Formula; Space group; System; Theory; Remark; Result
amorphous Si64Al30Y6 oxynitride with 50% N; -; -; ML-r²SCAN with HSE06's shift; "a learned potential made the glass; this method failed a lab check"; estimated Tauc bandgap E_g 4.9 eV
K3CuS2; R-3c; (10-14) slab; ML-r²SCAN; -; ionization potential (IP) 2.9 eV
SrCo10In; Pmmm; -; ML-r²SCAN; -; estimated bandgap energy 0.0 eV
Sc2Sb on Ge(001); -; -; ML-r²SCAN; -; energy per unit interface area -0.3 J m-2
Na2CBr; Immm; (011) slab; ML-r²SCAN+rVV10; -; ionization potential (IP) 5.4 eV
a-Se0.85As0.15; -; -; ML-r²SCAN+D3; a learned potential made the glass; per-atom formation energy 0.1 eV/atom
AgTi2F9; P-3c1; -; ML-r²SCAN; -; K_0 24 GPa
Ti3N4; Pnma; -; ML-r²SCAN; -; K_0 234 GPa
Ca2TiNbO6; P21/c; -; ML-HSE; -; estimated bandgap energy 0.5 eV
amorphous Hf37Mo32Y25La6 oxide; -; -; ML-r²SCAN with HSE06's shift; "a learned potential made the glass; this method failed a lab check"; estimated Tauc bandgap E_g 4.1 eV
alumina covered by crystalline MoTiN2, with 2 interfacial O atoms per nm²; -; -; ML-r²SCAN; a learned potential made the glass; rigid work of separation 2.7 J m-2
Ta5Ru4Zn; Cmmm; -; ML-r²SCAN; -; K_0 245 GPa
Pt5As2; Cmcm; -; ML-r²SCAN; -; estimated bandgap energy 0.0 eV
amorphous Th39Si28H24N9 at 2.226 g/cm³; -; -; ML-r²SCAN+rVV10; a learned potential made the glass; elastic modulus (E) 89 GPa
C12H6HgI2N2O2; Cc; -; ML-r²SCAN+rVV10; -; estimated bandgap energy 1.9 eV
amorphous Zr0.9Mg0.1O1.9 on 4H-SiC; -; -; ML-r²SCAN with hybrid band edges; "a learned potential made the glass; this method failed a lab check"; conduction band offset ΔE_c (positive if lower in 4H-SiC) 0.4 eV
Ra3TiO5; R-3m; -; ML-r²SCAN; -; K_0 74 GPa
CaTl2GeO6; P21/m; -; ML-r²SCAN; -; optical dielectric constant 5.3
Li2Ag5Ga; Pbam; -; ML-r²SCAN; -; rigidity modulus 25 GPa
TaGaCo; Imma; (121) surface; ML-r²SCAN; -; surface energy γ 2.3 J m-2
Cu(001) on Zr-ended SrZrO3(010) (orthorhombic perovskite structure); -; -; ML-r²SCAN+rVV10 with HSE06 band edges; -; Schottky barrier Φ_n 1.9 eV
Na2BaO2; I-42d; (101) surface; ML-r²SCAN; -; ionization potential (IP) 2.7 eV
Cr2WSeO12; R3c; (0001) slab; ML-r²SCAN+U+rVV10; -; ionization potential (IP) 8.9 eV
ZnIn2TeSe3; P1; substitutional Mg impurity at the In site; ML-HSE; further charges may be stable; acceptor level (−/0) above E_v 0.1 eV
Fe2Be5I12; P21/m; neutral vacancy on the Fe sublattice, Fe-rich; ML-r²SCAN+rVV10; -; formation energy E_f 0.6 eV
LaScO3/NaSbO3 on NaNbO3(001); -; -; an ML model of a dielectric-dependent hybrid + spin-orbit coupling; this method failed a lab check; valence band offset ΔE_v (positive if lower in NaSbO3) 0.9 eV
MnNi2P2; Imm2; -; ML-HSE; -; estimated bandgap energy 0.0 eV
a-Si0.51La0.49Ox; -; -; ML-HSE; a learned potential made the glass; estimated gap with tail states 5.7 eV
hexagonal neodymium(0001)/indium monoselenide (0001) (P-6m2) interface; -; -; ML-r²SCAN+rVV10 with HSE06 band edges; "this method failed a lab check; 4f levels left out"; Schottky barrier Φ_n 0.7 eV
stack with a mixed oxide of calcium (75%) and tin (25%) between amorphous SiO2 and amorphous HfO2; -; -; ML-r²SCAN; "a learned potential made the glass; this method failed a lab check; the HfO2 is largely crystalline"; ΔV_T -0.69 V
Mg4Sc3Al2Ga3Ir3Rh3; P-6m2; -; ML-r²SCAN; -; Drude plasma frequency 3.6 eV
Hg4SeS3; P21; Se vacancy; ML-r²SCAN with HSE06 band edges; further charges may be stable; acceptor level (−/0) above E_v 1.1 eV